These calculated values have been blurred a little, so none is exact

With approximate HSE, we obtain for a nearest-neighbor In_Hf–Ta_Hf pair in monoclinic HfO2 an E_b (neutral defects, > 0 is attractive) of 4.05 eV.

With approximate r²SCAN, we obtain for Sb interstitial migration in α-quartz GeO2 (q = +3) an E_mig along [0 0 1] of 0.74 eV.

With approximate HSE, we obtain for a nearest-neighbor Na_Ca–v_Ca pair in cubic CaF2 [Fm-3m, no. 225] an E_b ((Na_Ca-v_Ca)²⁻ from Na_Ca⁻ + v_Ca⁻, > 0 is attractive) of -0.34 eV.

Calculations on Be on B's site next to Mg on B's site in BN [F-43m] with approximate HSE yield an E_b (neutral defects, > 0 is attractive) of 1.2 eV.

With approximate HSE, we obtain for Mn on Ga's site next to Sc on Ga's site in wurtzite GaN [P63mc] an E_b ((Mn_Ga-Sc_Ga)⁺ from Mn_Ga⁺ + Sc_Ga⁰, > 0 is attractive) of -0.02 eV.

With approximate HSE, we obtain for a nearest-neighbor F_O–La_Zr pair in monoclinic ordered Hf0.5Zr0.5O2 [Pc, no. 7] (ordered alloy structure) an E_b ((F_O-La_Zr)⁰ from F_O⁺ + La_Zr⁻, > 0 is attractive) of 0.29 eV.

With approximate HSE, we obtain for a nearest-neighbor Ta_Sn–Zn_Sn pair in cassiterite (O2Sn) an E_b ((Ta_Sn-Zn_Sn)⁰ from Ta_Sn⁺ + Zn_Sn⁻, > 0 is attractive) of 0.53 eV.

With approximate HSE, we obtain for a nearest-neighbor Au_Si–Ga_Si pair in c-Si an E_b ((Au_Si-Ga_Si)⁺ from Au_Si⁺ + Ga_Si⁻ + h⁺, > 0 is attractive) of 0.91 eV.

Calculations on F on O's site next to La on Al's site in alpha-Al2O3 [R-3c] with approximate HSE yield a (+/2+) charge transition level below the CBM of 7.17 eV.

With approximate HSE, we obtain for Si on Ga's site next to Sn on Ga's site in InGaZnO4 [P2/m] (an ordered alloy) an E_b (neutral defects, > 0 is attractive) of 0.11 eV.

With approximate r²SCAN, we obtain for O interstitial migration in bcc Ta a migration energy (E_m) for three-dimensional transport of 1.2 eV.

Calculations on Si on As's site next to Zn on Ga's site in zinc-blende GaAs [F-43m] with approximate HSE yield an E_b (Fermi level at the conduction band minimum, > 0 is attractive) of -0.8 eV.